## tin vanadium fluoride (SnVF4) [Cmmm, No. 65]
ML-r2SCAN+U results
stiffness matrix element C33: 154 GPa

## Cu2GeSe3TeZn [Cm, No. 8]
ML-r2SCAN+rVV10 results
stiffness matrix element C33: 91 GPa

## Sc3Pt2Mg3 intermetallic [P-62m, No. 189]
ML-r2SCAN results
stiffness matrix element C33: 102 GPa

## CrLa4OSe6 [Pmn21, No. 31]
ML-r2SCAN results
stiffness matrix element C33: 106 GPa

## lanthanum iridium tin arsenide (La2Ir4SnAs3) [P3, No. 143]
ML-r2SCAN results
stiffness matrix element C33: 222 GPa

## VWNb3 intermetallic [Cmcm, No. 63]
ML-r2SCAN results
stiffness matrix element C33: 280 GPa

## Sc4Ti2Zn5GaNi [C2221]
ML-r2SCAN results
stiffness matrix element C33: 150 GPa

## Cu2NiS2Se2Sn [R-3m, No. 166]
ML-r2SCAN results
stiffness matrix element C33: 117 GPa

## In8AgZn2 intermetallic [C2/m, No. 12]
ML-r2SCAN results
stiffness matrix element C33: 61 GPa

## LaPd6Al intermetallic [P4/mmm, No. 123]
ML-r2SCAN results
stiffness matrix element C33: 179 GPa

## bismuth cadmium tungsten oxide (BiCdWO6) [Cc, No. 9]
ML-r2SCAN+U results
stiffness matrix element C33: 137 GPa

## Zr4SnAuC2 [Cm]
ML-r2SCAN results
stiffness matrix element C33: 249 GPa

## LuRe2 [P63/mmc]
ML-r2SCAN results
stiffness matrix element C33: 332 GPa

## CaLa15Y4 intermetallic [P4/mmm, No. 123]
ML-r2SCAN results
stiffness matrix element C33: 43 GPa

## Mn10Al14Sn3Ru15 intermetallic [P4/mmm, No. 123]
ML-r2SCAN results
stiffness matrix element C33: 258 GPa

## Au5O13P3 [P21/m, No. 11]
ML-r2SCAN results
stiffness matrix element C33: 77 GPa

## Mg2ScFe3 intermetallic [P4/mmm, No. 123]
ML-r2SCAN results
stiffness matrix element C33: 98 GPa

## SrPdGa2Ge [Imm2]
ML-r2SCAN results
stiffness matrix element C33: 126 GPa

## Pd8In intermetallic [Cmcm, No. 63]
ML-r2SCAN results
stiffness matrix element C33: 221 GPa

## BaCaAl2Au22 [C2/m]
ML-r2SCAN results
stiffness matrix element C33: 144 GPa

## CaGeNiO6 [I-42m, No. 121]
ML-r2SCAN+U results
stiffness matrix element C33: 128 GPa

## Gd2MgNi2 [P4/mbm]
ML-r2SCAN results
stiffness matrix element C33: 95 GPa

## Hf8Ir8Li8Se3Te21 [P63/m, No. 176]
ML-r2SCAN+rVV10 results
stiffness matrix element C33: 114 GPa

## bismuth platinum antimonide (Bi2PtSb4) [C2/m, No. 12]
ML-r2SCAN results
stiffness matrix element C33: 88 GPa